BaYCuSe<sub>3</sub> (Cmcm), La<sub>Ba</sub> defect
functional: ML-HSE06
remark: further charges may be stable
ε(+1/0) − E<sub>v</sub>: 1.8 eV

BaCdSiSe4 (Ama2)
functional: an ML model of an optimally tuned hybrid with spin-orbit coupling
predicted band gap: 3.7 eV

HoNiSb(110)/LaInO<sub>3</sub>(100) interface
functional: ML-r2SCAN+rVV10
remark: this method failed a lab check
separation work: 2.0 J/m2

Sr<sub>5</sub>Ge<sub>3</sub> (I4/mcm)
functional: ML-r2SCAN
predicted band gap: 0.0 eV

SnTe (R-3m), (11-26) face
functional: ML-r2SCAN
work function Φ: 4.2 eV

Bi<sub>2</sub>Si<sub>2</sub>O<sub>7</sub> (C2/m), N<sub>O</sub> defect
functional: ML-HSE06
remark: further charges may be stable
acceptor ionization energy (0/−1): 0.9 eV

Li in Co at 650 K
functional: ML-r2SCAN
intergranular segregation free energy: -0.2 eV

non-crystalline Sn<sub>0.81</sub>Pb<sub>0.19</sub>O<sub>x</sub>
functional: ML-r2SCAN+rVV10
remark: a learned potential made the glass
Young modulus: 94 GPa